Machine-learning estimates, not calculations

cubic LaRh2(111) on cubic HfC(100)
functional: ML-predicted r²SCAN+rVV10
work of separation per unit area: 2.34 J m-2

tetragonal Co2B(101) on cubic Mo3Ga(100)
functional: ML-predicted r²SCAN+rVV10
work of separation per unit area: 4.51 J m-2

Rh(111) in contact with Sr-terminated SrMoO3(001)
functional: ML-predicted r²SCAN+rVV10
remark: this method has passed no lab check, and failed one on pairs that react
interface separation energy: 1.59 J m-2

cubic Co(110) on cubic HoNiSb(110)
functional: ML-predicted r²SCAN+rVV10
remark: this method failed a lab check: work of separation
work of separation per unit area: 3.04 J m-2

P63mc InN(10-10) on I4/mmm Ba2ZnN2(101)
functional: ML-predicted r²SCAN+rVV10
work of separation per unit area: 0.95 J m-2

cubic RuAl(110) on orthorhombic GeSe(100)
functional: ML-predicted r²SCAN+rVV10
remark: this method failed a lab check: work of separation
work of separation per unit area: 1.77 J m-2

cubic HoTe(100) on cubic TiN(100)
functional: ML-predicted r²SCAN+rVV10
work of separation per unit area: 1.05 J m-2

P42/mnm IrO2(101) on I4/mmm WSi2(110)
functional: ML-predicted r²SCAN+rVV10
work of separation per unit area: 3.51 J m-2

hexagonal NbSi2(10-10) on cubic ZrMo2(111)
functional: ML-predicted r²SCAN+rVV10
work of separation per unit area: 4.77 J m-2

hexagonal SrAg5(11-21) on cubic Nb3Ge(100)
functional: ML-predicted r²SCAN+rVV10
work of separation per unit area: 2.49 J m-2

tetragonal InBi(001) on cubic LaS(100)
functional: ML-predicted r²SCAN+rVV10
work of separation per unit area: 0.76 J m-2

orthorhombic TiSi(110) on hexagonal CrSb(0001)
functional: ML-predicted r²SCAN+rVV10
work of separation per unit area: 2.37 J m-2

orthorhombic Pb3O4(100) on trigonal Cs2PtC2(11-20)
functional: ML-predicted r²SCAN+rVV10
work of separation per unit area: 0.92 J m-2

cubic RbI(110) on orthorhombic TlF3(101)
functional: ML-predicted r²SCAN+rVV10
work of separation per unit area: 0.77 J m-2

Al(111) in contact with ZrN(110)
functional: ML-predicted r²SCAN+rVV10
remark: this method has passed no lab check, and failed one on pairs that react
interface separation energy: 2.98 J m-2

Pm-3m ScPt3(110) on Fm-3m CrN(100)
functional: ML-predicted r²SCAN+rVV10
remark: this method failed a lab check: work of separation
work of separation per unit area: 2.84 J m-2

rhombohedral CsICl2(12-32) on tetragonal Ca4P2O(101)
functional: ML-predicted r²SCAN+rVV10
work of separation per unit area: 1.24 J m-2

hexagonal Ti(10-10) on cubic Li(110)
functional: ML-predicted r²SCAN+rVV10
work of separation per unit area: 1.9 J m-2

Nb(110) in contact with TaN-terminated Ta2N(10−11)
functional: ML-predicted r²SCAN+rVV10
remark: this method has passed no lab check, and failed one on pairs that react
interface separation energy: 3.52 J m-2

hexagonal PtSb(10-10) on tetragonal BaO2(001)
functional: ML-predicted r²SCAN+rVV10
remark: this method failed a lab check: work of separation
work of separation per unit area: 0.39 J m-2

cubic NdPt2(110) on rhombohedral NaInS2(10-14)
functional: ML-predicted r²SCAN+rVV10
remark: this method failed a lab check: work of separation
work of separation per unit area: 1.47 J m-2

Ag(111) on Si3N4(0001) (α-silicon nitride structure)
functional: ML-predicted r²SCAN+rVV10
remark: this method failed its lab check
interface separation energy: 0.79 J m-2

cubic V(100) on hexagonal Hf2S(10-12)
functional: ML-predicted r²SCAN+rVV10
work of separation per unit area: 3.49 J m-2

cubic PtAl(111) on cubic SrF2(111)
functional: ML-predicted r²SCAN+rVV10
remark: this method failed a lab check: work of separation
work of separation per unit area: 0.8 J m-2